compound & functional & remark & dens. [g/cm^3] \\
\hline
amorphous Y/Al-doped B$_{2}$O$_{3}$ (4 cation % Y and 3 cation % Al) & ML-r²SCAN+rVV10 & a learned potential made the glass & 2.11 \\
Zn$_{29.6}$P$_{10.4}$La$_{1.7}$O$_{58.2}$ glass & ML-r²SCAN+rVV10 & a learned potential made the glass & 4.67 \\
amorphous bismuth aluminum magnesium oxide (Bi$_{0.74}$Al$_{0.16}$Mg$_{0.1}$O$_{1.45}$) & ML-r²SCAN+rVV10 & a learned potential made the glass & 7.54 \\
amorphous niobium silicon oxide (Nb$_{0.53}$Si$_{0.47}$O$_{2.265}$) & ML-r²SCAN+rVV10 & a learned potential made the glass & 3.23 \\
amorphous yttrium zinc oxide (Y$_{0.74}$Zn$_{0.26}$O$_{1.37}$) & ML-r²SCAN+rVV10 & a learned potential made the glass & 5.23 \\
amorphous Bi83Ir17 oxide & ML-r²SCAN+rVV10 & a learned potential made the glass & 8.45 \\
amorphous Ti-doped ZrO$_{2}$ (8 cation % Ti) & ML-r²SCAN+rVV10 & a learned potential made the glass & 5.42 \\
amorphous Zr43Y39Ta11Ti7 oxide & ML-r²SCAN+rVV10 & a learned potential made the glass & 5.67 \\
Co-B-Cr-Au glass (13 at.% B, 10 at.% Cr and 7 at.% Au, balance Co) & ML-r2SCAN meta-GGA & a learned potential made the glass & 9.24 \\
amorphous silicon boron phosphorus oxide (Si$_{0.6}$B$_{0.26}$P$_{0.14}$O$_{1.94}$) & ML-r²SCAN+rVV10 & a learned potential made the glass & 2.17 \\
amorphous Al70Ta30 oxide & ML-r²SCAN+rVV10 & a learned potential made the glass & 5.15 \\
amorphous Te-As-Nb (25 at.% As and 18 at.% Nb, balance Te) & ML-r²SCAN+rVV10 & a learned potential made the glass & 5.43 \\
amorphous indium zinc aluminum oxide (In$_{0.48}$Zn$_{0.36}$Al$_{0.16}$O$_{1.32}$) & ML-r²SCAN+rVV10 & a learned potential made the glass & 5.92 \\
amorphous SiYBON (20.9 at.% Si, 12.8 at.% Y, 5 at.% B, 47.2 at.% O and 14.1 at.% N) & ML-r²SCAN+rVV10 & a learned potential made the glass & 3.52 \\
Ta-Ni-Ti glass (18 at.% Ni and 13 at.% Ti, balance Ta) & ML-r2SCAN meta-GGA & a learned potential made the glass & 14.08 \\
amorphous Se-Sn (18 at.% Sn, balance Se) & ML-r²SCAN+rVV10 & a learned potential made the glass & 4.58 \\